Estimated by a model fitted to DFT

CrSi2-type TaGe<sub>2</sub>(10-10) on top of orthorhombic BiTaO<sub>4</sub>(110) by ML-estimated r2SCAN+rVV10 (remark: this method failed a lab check: work of separation) => work of separation per unit area 1.95 J m⁻²
hexagonal CdS(11-20) on top of hexagonal MgTe(10-10) by ML-estimated r2SCAN+rVV10 => work of separation per unit area 0.54 J m⁻²
Pbam Ca2SnO4(010) on R-3m Cs2O(0001) by ML-estimated r2SCAN+rVV10 => work of separation per unit area 0.56 J m⁻²
cubic La<sub>2</sub>Hf<sub>2</sub>O<sub>7</sub>(110) on top of cubic ZnTe(110) by ML-estimated r2SCAN+rVV10 => work of separation per unit area 0.44 J m⁻²
P63/mmc Ti2InN(0001) on 4H SiC(0001)B by ML-estimated r2SCAN+rVV10 (remark: this method failed a lab check: work of separation) => work of separation per unit area 6.44 J m⁻²
orthorhombic KAs(001) on top of cubic CaTe(100) by ML-estimated r2SCAN+rVV10 => work of separation per unit area 0.37 J m⁻²
hexagonal Hf(10-10) on top of rhombohedral RbLuS<sub>2</sub>(10-11) by ML-estimated r2SCAN+rVV10 (remark: this method failed a lab check: work of separation) => work of separation per unit area 1.14 J m⁻²
P21/m HfTe3(001) on Pnma SrGd2O4(001) by ML-estimated r2SCAN+rVV10 (remark: this method failed a lab check: work of separation) => work of separation per unit area 0.53 J m⁻²
Ag(111) deposited on TiAl-terminated antiperovskite-type Ti<sub>3</sub>AlC(111) by ML-estimated r2SCAN+rVV10 (remark: this method has passed no lab check, and failed one on pairs that react) => interface separation energy 2.82 J m⁻²
tetragonal Co<sub>2</sub>B(101) on top of cubic AuZn(100) by ML-estimated r2SCAN+rVV10 => work of separation per unit area 3.5 J m⁻²
cubic SrZrO<sub>3</sub>(100) on top of cubic SrCl<sub>2</sub>(111) by ML-estimated r2SCAN+rVV10 => work of separation per unit area 0.58 J m⁻²
trigonal Ta<sub>2</sub>C(01-11) on top of hexagonal Be(0001) by ML-estimated r2SCAN+rVV10 => work of separation per unit area 3.38 J m⁻²
body-centered cubic V(110) on top of tetragonal MoO<sub>2</sub>(100) by ML-estimated r2SCAN+rVV10 => work of separation per unit area 4.53 J m⁻²
body-centered cubic Na(110) on top of cubic ScPd<sub>3</sub>(110) by ML-estimated r2SCAN+rVV10 => work of separation per unit area 1.83 J m⁻²
β-Ta<sub>2</sub>N(10-10) on top of cubic TiRu(110) by ML-estimated r2SCAN+rVV10 => work of separation per unit area 4.27 J m⁻²
fcc Cu(110) on top of monoclinic TaTe<sub>2</sub>(20-1) by ML-estimated r2SCAN+rVV10 => work of separation per unit area 1.24 J m⁻²